Surrogate-model predictions

monoclinic HfO2 (P21/c), complex of Nb at a site normally held by Hf and the Be_Hf substitutional defect at nearest-neighbour separation
functional: ML-estimated HSE06
binding energy for E_F pinned at the conduction band's bottom: -0.22 eV